# Properties predicted by machine learning for possibly hypothetical materials (not first-principles results)

Q: What does ML-r²SCAN+rVV10 give for niobium oxytriiodide in P4_2/mnm?
A: The electron effective mass for density of states calculations is 5.5 m₀.

Q: What does ML-r²SCAN+rVV10 give for OsS2Cl12 in Fdd2?
A: The electron effective mass for density of states calculations is 9.9 m₀.

Task: estimate the ML-r²SCAN+rVV10 result for KRbLuInO2 in P-1.
Answer: electron effective mass for density of states calculations 1.32 m₀

Task: estimate the ML-r²SCAN+U result for La2Co(SO4)2(TeO3)2 in P-1.
Answer: electron effective mass for density of states calculations 11.3 m₀

Task: estimate the ML-r2SCAN result for CaAuF5 in P-1.
Answer: electron effective mass for density of states calculations 12.9 m₀

Task: estimate the ML-r2SCAN result for Na2In2CuNiF12 in P1.
Answer: electron effective mass for density of states calculations 12.5 m₀

Task: estimate the ML-r²SCAN+U+rVV10 result for Na6CrCl8 in I4/mmm.
Answer: electron effective mass for density of states calculations 4.9 m₀

Task: estimate the ML-r²SCAN+U result for MgCrFeF8 in I-42m.
Answer: electron effective mass for density of states calculations 19.0 m₀

Q: What does ML-r²SCAN+U+rVV10 give for RbMnVBr6 in C2?
A: The electron effective mass for density of states calculations is 4.6 m₀.

Task: estimate the ML-r²SCAN+rVV10 result for K3CePbCl11 in C2/m.
Answer: electron effective mass for density of states calculations 19.5 m₀

Task: estimate the ML-r2SCAN result for LiCu2TaS4 in P-42m.
Answer: electron effective mass for density of states calculations 1.94 m₀

Q: What does ML-r²SCAN+rVV10 give for CoC2F2 in P-3m1?
A: The electron effective mass for density of states calculations is 6.2 m₀.

Q: What does ML-r2SCAN give for Ta3AsP6O24 in R3?
A: The electron effective mass for density of states calculations is 7.1 m₀.

Q: What does ML-r²SCAN+rVV10 give for C24H22N8O8Pb in P-1?
A: The electron effective mass for density of states calculations is 8.0 m₀.

Task: estimate the ML-r²SCAN+rVV10 result for Rb2GeS4 in C2/m.
Answer: electron effective mass for density of states calculations 2.14 m₀

Q: What does ML-r2SCAN give for Ca6Mg3As2P4 in P-1?
A: The electron effective mass for density of states calculations is 1.03 m₀.

Task: estimate the ML-r²SCAN+rVV10 result for Rb2MnSiSe4 in Fddd.
Answer: electron effective mass for density of states calculations 3.2 m₀

Task: estimate the ML-r²SCAN+rVV10 result for C16H10ClAsO2 in P-1.
Answer: electron effective mass for density of states calculations 6.4 m₀

Task: estimate the ML-r²SCAN+rVV10 result for C5H4INO3 in Pna21.
Answer: electron effective mass for density of states calculations 7.7 m₀

Task: estimate the ML-r²SCAN+rVV10 result for C14H16F5N3O in P-1.
Answer: electron effective mass for density of states calculations 7.5 m₀

Q: What does ML-r2SCAN give for calcium pyrovanadate in P-1?
A: The electron effective mass for density of states calculations is 17.9 m₀.

Q: What does ML-r²SCAN+rVV10 give for CsMoBrCl3 in P-1?
A: The electron effective mass for density of states calculations is 5.2 m₀.

Task: estimate the ML-r2SCAN result for Pa(SeO4)2Cl in P-3m1.
Answer: electron effective mass for density of states calculations 13.5 m₀

Q: What does ML-r²SCAN+rVV10 give for Na3Cd2PaTe6 in C2/m?
A: The electron effective mass for density of states calculations is 16.7 m₀.

Task: estimate the ML-r²SCAN+rVV10 result for C7H7ClO5U in P-1.
Answer: electron effective mass for density of states calculations 31 m₀

Q: What does ML-r²SCAN+rVV10 give for CaGa2Te4 in C2/m?
A: The electron effective mass for density of states calculations is 0.31 m₀.

Q: What does ML-r²SCAN+rVV10 give for C16H14Mg8S2 in P2_1/c?
A: The electron effective mass for density of states calculations is 2.13 m₀.

Task: estimate the ML-r²SCAN+rVV10 result for CsRbTl2Cl4 in Fddd.
Answer: electron effective mass for density of states calculations 0.88 m₀

Task: estimate the ML-r²SCAN+rVV10 result for Tl3ThBr2Cl6 in C2.
Answer: electron effective mass for density of states calculations 9.1 m₀

Q: What does ML-r²SCAN+rVV10 give for RbK2P in Fm-3m?
A: The electron effective mass for density of states calculations is 0.214 m₀.

Task: estimate the ML-r2SCAN result for Na7O2BrCl2 in I4/mmm.
Answer: electron effective mass for density of states calculations 0.40 m₀

Q: What does ML-r2SCAN give for Ba4Ru3W2S10O6 in Cmce?
A: The electron effective mass for density of states calculations is 6.5 m₀.